1. gallium germanide Ga₅Ge in P4mm: ML-r²SCAN density 6.1 g/cm³
2. RuO₂ (100)/Cs₂PbCl₆ (110): ML-r²SCAN+rVV10 with HSE06 band edges (remark: this method failed a lab check) hole barrier 2.3 eV
3. Rb2Cs2ZnSb2 in R-3m: ML-r²SCAN with spin–orbit coupling valence spin splitting 0.0 meV
4. europium scandium sulfide Eu₄ScS₇ in Cm: ML-r²SCAN elastic constant (C13) 40 GPa
5. intermetallic Ni₅Sn₁₂ in P4/mmm: ML-r²SCAN formation energy with spin-orbit coupling -0.1 eV/atom
6. BeGa4P4S in R3m: ML-r²SCAN+rVV10 hole density of states mass 1.2 m_e
7. BaZrZn4 in P4/mbm: ML-r²SCAN absorption of a small sphere in water (400 to 700 nm) 17 μm²/μm³
8. barium scandium antimonide BaScSb in I4/mmm: ML-r²SCAN+rVV10 universal anisotropy index 0.4
9. sodium tungsten oxide NaWO₃ in Pnma: ML-r²SCAN Young's modulus 240 GPa
10. BaMn(TeO4)2 in R-3, at 300 K: ML-r²SCAN+U median lifetime (heat carriers) 6 ps
11. PtC₁₀N₂H₁₀Cl₂ in P1̄: ML-r²SCAN+rVV10 shifted to the HSE06 gap predicted onset above band gap 0.16 eV
12. Na₆Li₃Mg₄Zn₂H₂₁ in P2₁: ML-r²SCAN shifted to the HSE06 gap Abbe number 24
13. PdNiZr2Ir2Al2 in C2: ML-r²SCAN hydrostatic bulk modulus 188 GPa
14. La2HfTi3MnN8 in P63/mmc: ML-r²SCAN interband ε2 (1.5 eV) 8
15. YNiRh in C2/m: ML-r²SCAN cohesive energy 5.3 eV/atom
16. CsCrRuSe6 in Pbcn: ML-r²SCAN+U+rVV10 distance to the next valence band of its spin 0.01 eV
17. Sr2GaSbSe5 in Cmc21: ML-r²SCAN+rVV10 shifted to the HSE06 gap refractive index at long wavelengths 2.9
18. intermetallic ZnZr₃Pt₄ in P4/mmm: ML-r²SCAN formation energy with spin-orbit coupling -1.0 eV/atom
19. RbAgCl2F2 in I4mm: ML-r²SCAN shifted to the HSE06 gap refractive index at 589 nm 2.3
20. YAgZn14 in Amm2: ML-r²SCAN plasmonic quality −ε1/ε2 at 633 nm 0.6
21. Ag2CuVTe4 in P-42m: ML-HSE birefringence 0.16
22. calcium palladium cobalt silicide Ca₂Pd₃Co₄Si in P4̄m2: ML-r²SCAN plasmonic quality −ε1/ε2 at 633 nm 0.4
23. ordered Ge₁.₅Si₀.₅Te₃ in R3: ML-r²SCAN with spin–orbit coupling r2SCAN gap with the coupling 0.6 eV
24. Si₆H₅Cl₂NO in P2₁/c: ML-r²SCAN+rVV10 shifted to the HSE06 gap refractive index at 589 nm (along c) 2.1